Read every value below as a machine-learned estimate of what the stated method would give, not as a calculation or measurement. Some random noise has been added.

Here the interstitial-to-cluster binding energy for a vacancy with four Be on neighbouring lattice sites in silicon with vanadium at an interstitial site attached (remark: all defects neutral) is given by surrogate HSE06 as about 1.8 eV.
For an extra Cr atom between lattice sites at the amorphous Hf0.5Zr0.5O1.45N0.36/Si(001) interface (remark: an idealized interface; a learned potential made the glass), we find the surrogate r2SCAN segregation energy (dopant energy at the best interface site minus that inside the semiconductor) to be about -0.92 eV.
With surrogate r2SCAN, the minimum segregation energy (interface minus semiconductor interior, at the most favourable site) for an extra vanadium atom between lattice sites at the boundary between SiGe3(001) and a film of amorphous Y0.8Ta0.2O1.7 (remark: an idealized interface; a learned potential made the glass) is -2.29 eV.
The surrogate r2SCAN prediction for the dopant segregation energy (positive if the dopant prefers the semiconductor interior to every interface site) of a single Te atom replacing Si at the interface that Si(111) forms with Sc5Si3 (Mn5Si3 type) (remark: an idealized interface) is -2.53 eV.
According to surrogate HSE06, the binding energy (cost of moving the two defects far apart, all species neutral) for Ta at a site normally held by In with the Se_O substitutional defect as its nearest neighbour in InGaZnO4 equals about -0.19 eV.
Surrogate r2SCAN puts the relaxed work of separation (cost per unit area of detaching the film, with the impurity on the more favourable face) for the Bi(0001)/La2O3(0001) (A-type sesquioxide structure) stack with H at a dose of 1.2e15 cm^-2 between the layers (remark: not checked against measurements) at about 0.0 J/m2.
Note on an interstitial Ag atom paired with Ti occupying one Zn site at nearest-neighbour distance in ZnO (P63mc): complex binding energy (sum of the two neutral formation energies minus that of the neutral pair) with surrogate HSE06 is about 0.0 eV.
If you need the defect-pair binding energy for the Ru_i defect directly beside an interstitial Na atom in SnO2 (remark: all defects neutral), surrogate HSE06 gives 0.6 eV.
As for a single Ag interstitial adjacent to Y substituting for Ge in SiGe (remark: all defects neutral), the pair binding energy with surrogate HSE06 comes out at 2.9 eV.
Checked the surrogate r2SCAN work of separation for an overlayer of Cr(110) on Ta2C(01-12) (anti-CdI2 structure) with N at 5.9 atoms per nm² at the buried interface (remark: not checked against measurements) and got 3.8 J/m2.
